ML-r2SCAN+rVV10 with HSE06 band edges predicts that Fm-3m LaTe(100) on Pnma LaYO3(100) (remark: this method failed a lab check) has an electron barrier of 1.94 eV.

ML-DFT-HSE06 gives S4Se2W3 [P3m1, trigonal] an estimated band gap of 1.21 eV.

ML-DFT-r2SCAN gives a neutral Zn-site vacancy in zinc(II) oxide [P42/mmc, tetragonal] (Zn-rich growth conditions) a defect formation energy of 5.47 eV.

ML-DFT-r2SCAN predicts that the H_C–C_H double antisite in C14H20CoN10O8 [P-1, triclinic] (charge: 0) has an energy to exchange two nearby atoms of 0.92 eV.